Formula, Space group, Case, Method, Remark, Result
In4S5Se, #74, point defect Mo_Se, ML-r2SCAN with HSE06 band edges, further charges may be stable, acceptor ionization energy (0/-1) 1.3 eV
intermetallic Pt3Cu3In2, #47, -, ML-DFT (r2SCAN), -, free-carrier plasma frequency 5.2 eV